# A fitted model's guesses for materials that may not exist (not simulated directly)

We ran ML-r²SCAN on a (130)-oriented Mn₂NiGe surface (space group Imm2) and found that its ΔE_O* (r2SCAN) is -0.91 eV.